crystal & space group & system & functional & remark & result \\
\hline
Cs$_{2}$Ac$_{2}$PaSe$_{6}$ (100) & No. 12 & from the bulk band edges & ML-r²SCAN+rVV10 & - & ionisation energy 2.53 eV \\
K3Tl3PbBr8 & R-3m & - & ML-HSE06+D3 & - & heat of formation -1.31 eV/atom \\
ThMn$_{3}$Ni$_{2}$SnO$_{12}$ & No. 9 & at 300 kelvin & ML-r²SCAN+U & - & isotopically pure κ$_{ph}$ 7.6 W m-1 K-1 \\
NiZr$_{2}$O$_{5}$ & No. 63 & vacancy on the Zr sublattice & ML-r²SCAN with HSE06 band edges & further charges may be stable & (0/-) defect level above the top of the valence band 1.22 eV \\
La$_{6}$AlCoNi & No. 71 & - & ML-r2SCAN meta-GGA & - & heat of formation -0.15 eV/atom \\
Sr$_{2}$HfO$_{4}$ & No. 139 & - & ML-r2SCAN meta-GGA & - & electronic contribution to the dielectric constant 3.78 \\
Au2AlBS4 & I-4 & Sr on Au's site & ML-HSE06 hybrid DFT & further charges may be stable & (+/0) defect level above the top of the valence band 2.13 eV \\
monolayer ZrNCl on NbS2 & - & - & ML-r²SCAN+rVV10 with HSE06 band edges & this method failed a lab check & n-type SBH 1.65 eV \\